La2SiGe2 (C2/m, #12); ML-r2SCAN meta-GGA; interband ε2 (3 eV): 14
InAg6Ca2O (C2/m, #12); ML-r2SCAN meta-GGA; interband ε2 (3 eV): 4.7
Pt3RuLa6 (P21/c, #14); ML-r2SCAN meta-GGA; interband ε2 (3 eV): 11
Ti9Ge2Bi2Sb (P-6m2, #187); ML-r2SCAN meta-GGA; interband ε2 (3 eV): 14
BiPt5Mg4 (P4/mmm, #123); ML-r2SCAN meta-GGA; interband ε2 (3 eV): 10
Co4FeMn (C2/m, #12); ML-r2SCAN meta-GGA; interband ε2 (3 eV): 16
Ac2SbAs (R-3m, #166); ML-r2SCAN+rVV10; interband ε2 (3 eV): 9
GaMn2Sb3 (P-4m2, #115); ML-r2SCAN meta-GGA; interband ε2 (3 eV): 18
La2Ni2Au (P-3m1); ML-r2SCAN meta-GGA; interband ε2 (3 eV): 11
AuMg5H2 (Pbam, #55); ML-r2SCAN meta-GGA; interband ε2 (3 eV): 6.1
Ni2La3Si2N3 (I4/mmm, #139); ML-r2SCAN meta-GGA; interband ε2 (3 eV): 8
Th(BH4)3 (Fm-3c); ML-r2SCAN meta-GGA; interband ε2 (3 eV): 0.38